Surrogate-model predictions

Calculations on P-3m1 TiSe2(0001) on C2/m Pt3Si(110) with ML-r²SCAN+rVV10 yield a separation work of 1 J/m2.

Calculations on Pm-3m ThRh3(110)/Ama2 Sr2SnS4(100) with ML-r²SCAN+rVV10 (remark: this method failed a lab check: work of separation) yield a separation work of 1.8 J/m2.

Calculations on Pm-3m RuAl(110)/Pa-3 PtP2(110) with ML-r²SCAN+rVV10 (remark: this method failed a lab check: work of separation) yield a separation work of 3.6 J/m2.

Calculations on Fm-3m ScB12(111) on P3121 IrGe4(0001) with ML-r²SCAN+rVV10 yield a separation work of 3 J/m2.

With ML-r²SCAN+rVV10, we obtain for Fm-3m Pt(111) on R-3m RbLuO2(10-14) (remark: this method failed a lab check: work of separation) a separation work of 1.2 J/m2.

With ML-r²SCAN+rVV10, we obtain for R-3c Ni3C(01-12) on P63/mmc Ti2GaN(0001) a separation work of 5.2 J/m2.

Calculations on I4/mmm HfH2(101) on R-3m CaCN2(01-12) with ML-r²SCAN+rVV10 (remark: this method failed a lab check: work of separation) yield a separation work of 0.8 J/m2.

Calculations on P2_13 PdGa(111)/Pm-3n V3Sn(111) with ML-r²SCAN+rVV10 yield a separation work of 4.3 J/m2.

With ML-r²SCAN+rVV10, we obtain for Fm-3m TaC(100)/F-43m InSb(110) (remark: this method failed a lab check: work of separation) a separation work of 0.8 J/m2.

With ML-r²SCAN+rVV10, we obtain for I4/mmm Ba4As2O(101)/Pnma SrCaSi(100) a separation work of 1.1 J/m2.

With ML-r²SCAN+rVV10, we obtain for P6_222 NbSi2(0001)/Pm-3m ZrRu(100) a separation work of 4.9 J/m2.

Calculations on P-3m1 ZrTe2(0001)/Pm-3m ScRh3(111) with ML-r²SCAN+rVV10 yield a separation work of 1.5 J/m2.